Output of a DFT surrogate for real and hypothetical materials

[ML-r2SCAN+rVV10] GaYSe3 (space group I4/m): energy of cohesion = 4.45 eV per atom
[ML-r2SCAN+rVV10] Cs1 Pd1 Se1 (space group #12): tensile modulus = 28.6 GPa